# ML estimates for possibly hypothetical materials (not simulated directly)

When Lu3InO6 [R-3] is calculated with ML-r²SCAN, the F_vib(600 K) is -69 meV per atom.
We ran ML-r²SCAN on CrRh3S4 [P-43m] and found that its L* (CIELAB colour) is 74.